Surrogate-model predictions for known or invented materials.

crystal, symmetry, system, functional, remark, result
Td-MoTe2/ML MoSi2N4, -, -, ML-r2SCAN+rVV10 with HSE06 band edges, this method failed a lab check, electron Schottky barrier 1.03 eV
tetragonal Ca3Mg2Ag, "P4/mmm, #123", -, ML-DFT (r2SCAN), -, intraband plasma frequency 5.30 eV
amorphous Ge17Ga3Te80, -, -, ML-r2SCAN+rVV10, a learned potential made the glass, energy of formation 0.06 eV/atom
orthorhombic PbCu2SnS4, "I222, #23", -, ML-hybrid DFT (HSE06), -, electronic dielectric constant 7.53
"ZnS/MgS0.25Se0.75 heterojunction, (001) orientation, at the in-plane lattice constant of InP", -, -, ML-HSE06 + spin-orbit coupling, this method failed a lab check, ΔEc (MgS0.25Se0.75 relative to ZnS) 0.51 eV
PbB4O7, Pmn21, Pr on Pb's site, ML-r2SCAN with HSE06 band edges, further charges may be stable; 4f levels left out, ε(0/1+) − Ev 4.51 eV
Ru(0001) on Ga2O3(01−12) (corundum structure), -, -, ML-r2SCAN+rVV10 with HSE06 band edges, -, electron Schottky barrier 1.50 eV
SrCr2Te7, R3m, -, ML-hybrid DFT (HSE06), -, predicted electronic band gap 0.00 eV
PdTe2/ML Bi2Se3, -, -, ML-r2SCAN+rVV10 with HSE06 band edges, this method failed a lab check, electron Schottky barrier -0.56 eV
LaBiSe3, F-43m, temperature: 300, ML-r2SCAN+rVV10, -, mean κ_lat at 300 K with no phonon–isotope scattering (r2SCAN phonon BTE) 1.01 W m⁻¹ K⁻¹
tetragonal Ca2RhIr3Ga4, "P-4m2, #115", -, ML-DFT (r2SCAN), -, B0 129 GPa
P63/mmc Sr(10-10) on P-3m1 ZrS2(0001), -, -, ML-r2SCAN+rVV10, this method failed a lab check, work of separation 1.75 J m-2